Machine-learning estimates, not calculations

Ga2O3 [C2/m], migration of interstitial Se, β-phase, charge +2 / ML-HSE06 / long-range migration barrier 0.79 eV
θ-Al2O3 [C2/m], As_Al-F_O pair / ML-estimated HSE06 / binding energy of the neutral pair 2.08 eV
monoclinic HfO2, nearest-neighbor pair of a Cu_i interstitial and Al at a Hf site / estimated HSE06 (remark: shallow levels aren't counted) / transition level below conduction band (+2/+1) 4.88 eV
quartz (SiO2) [P3221], Ba in place of one Si atom paired with interstitial Cr / ML-HSE06 (remark: shallow levels aren't counted) / transition level above valence band (+1/0) 2.8 eV